formula & space group & method & result \\
\hline
rhombohedral Au$_2$NiSc$_4$ & R-3m & ML-DFT-r2SCAN & maximum Drude plasma frequency 3.1 eV \\
rhombohedral Se$_3$TiZn & R3c & ML-DFT-r2SCAN & maximum phonon frequency 308 cm^-1 \\